Predictions of a model fitted to DFT for known or invented materials

According to ML-r2SCAN meta-GGA, Bi1 La1 O2 Te1 (112) in Cmcm, orthorhombic has an ionization potential (IP) of 4.48 eV.